ML estimates.

an ML model of the study of adsorption in HSE06 (starting from r²SCAN's structures) run on (001) Sc6As5P surface [C2/m, No. 12] finished: energy of hydrogen adsorption with the Heyd–Scuseria–Ernzerhof (HSE06) functional = 0.43 eV
ML-r²SCAN+rVV10 run on BiLa2As3 [Imm2, No. 44] finished: elastic shear modulus = 34.9 GPa